Estimates for ideal, clean interfaces

formula  functional  remark  separation work [J m⁻²]
AuSn(101̄1) with a HgPo(100) overlayer  ML-estimated r²SCAN+rVV10  -  1.13
Cmcm Sr2Ta2O7(010) on Pnma LaFeO3(100)  ML-estimated r²SCAN+rVV10  -  1.2
NbRh₃(100) with a CoSi₂(111) overlayer  ML-estimated r²SCAN+rVV10  -  4.39
P63/mmc Zr(10-10) on Cmcm ZrSi2(021)  ML-estimated r²SCAN+rVV10  -  3.56
TaP(001) with a NbGa₃(112) overlayer  ML-estimated r²SCAN+rVV10  -  4.41
AlB₂(0001) with a Be(0001) overlayer  ML-estimated r²SCAN+rVV10  -  2.86
TlI(001) with an AlTi₄N₃(0001) overlayer  ML-estimated r²SCAN+rVV10  this method failed a lab check: work of separation  1.36
HfTe₂(0001) with a Ti₂InN(101̄0) overlayer  ML-estimated r²SCAN+rVV10  -  0.74
SnS₂(0001) with a Cu₂GeTe₃(101) overlayer  ML-estimated r²SCAN+rVV10  this method failed a lab check: work of separation  0.38
P42/mnm V8N(100) on P213 CoSi(100)  ML-estimated r²SCAN+rVV10  -  4.89
LaRh₂(111) with a PtSn₂(111) overlayer  ML-estimated r²SCAN+rVV10  -  2.18
PbSe(110) with a BaBiO₃(010) overlayer  ML-estimated r²SCAN+rVV10  -  0.78